Surrogate-model predictions

Q: What does surrogate HSE06 hybrid DFT give for Cl on P's site next to interstitial Mn in zinc-blende InP (F-43m)?
A: The binding energy Eb for EF at the CBM (positive means attraction) is 0.58 eV.

Task: estimate the ML-estimated HSE06 hybrid DFT result for a pair made of Al at a substitutional site and Fe at a substitutional site (Al_C–Fe_C) in cubic diamond (carbon).
Answer: binding energy Eb for neutral defects (positive means attraction) 2.32 eV

Task: estimate the surrogate HSE06 hybrid DFT result for Sc on Si's site next to interstitial F in α-quartz SiO2 (P3221) (remark: shallow levels aren't counted).
Answer: E(1−/2−) - E_VBM 3.43 eV

Q: What does ML-predicted HSE06 hybrid DFT give for Ni hopping between interstitial positions in wurtzite zinc(II) oxide (q=+1)?
A: The migration barrier is 0.45 eV.

Q: What does ML-HSE06 hybrid DFT give for a pair made of Ca substituting for Zn and Ni substituting for Zn (Ca_Zn–Ni_Zn) in zincblende zinc(II) selenide (F-43m)?
A: The binding energy Eb for Ca_Zn[0] + Ni_Zn[1+] -> (Ca_Zn–Ni_Zn)[1+] (positive means attraction) is 0.12 eV.

Q: What does ML-predicted r2SCAN meta-GGA give for As hopping between interstitial positions in tetragonal zirconium oxide (q=-1)?
A: The migration barrier is 0.99 eV.

Task: estimate the estimated HSE06 hybrid DFT result for I on Te's site next to Mn on Cd's site in zinc-blende CdTe (F-43m).
Answer: binding energy Eb for I_Te[1+] + Mn_Cd[0] -> (I_Te–Mn_Cd)[1+] (positive means attraction) 0.25 eV

Q: What does ML-estimated r2SCAN meta-GGA give for N hopping between interstitial positions in monoclinic hafnium dioxide (q=-3)?
A: The migration barrier is 2.35 eV.

Q: What does ML-r2SCAN meta-GGA give for Br hopping between interstitial positions in cuprite dicopper oxide (q=-1)?
A: The migration barrier is 0.25 eV.

Task: estimate the ML-estimated r2SCAN meta-GGA result for Zr migration by the interstitial mechanism in La2O3 (P-3m1) (hexagonal, charge +4).
Answer: migration barrier 1.82 eV

Q: What does ML-estimated HSE06 hybrid DFT give for a pair made of P substituting for Ce and the Be interstitial (P_Ce–Be_i) in ceria (cerium(IV) oxide) (Fm-3m) (remark: shallow levels aren't counted)?
A: The E(1−/2−) - E_VBM is 3.38 eV.

Q: What does surrogate HSE06 hybrid DFT give for Ta hopping between interstitial positions in θ-aluminium oxide (q=0)?
A: The migration barrier is 0.84 eV.

Task: estimate the ML-estimated r2SCAN meta-GGA result for Nb hopping between interstitial positions in bulk 2H-tungsten disulphide (q=+3).
Answer: migration barrier 1.44 eV

Task: estimate the ML-predicted HSE06 hybrid DFT result for a pair made of As substituting for C and As substituting for Si (As_C–As_Si) in 4H-silicon carbide.
Answer: binding energy Eb for As_C[1+] + As_Si[1+] + e⁻ -> (As_C–As_Si)[1+] (positive means attraction) -0.01 eV

Task: estimate the surrogate HSE06 hybrid DFT result for a pair made of Na substituting for Ge and the F interstitial (Na_Ge–F_i) in argutite (germanium oxide) (remark: shallow levels aren't counted).
Answer: E(2+/1+) - E_VBM 0.12 eV

Task: estimate the ML-predicted r2SCAN meta-GGA result for Hf migration by the interstitial mechanism in ZnTe (F-43m) (zinc-blende, charge +1).
Answer: migration barrier 1.69 eV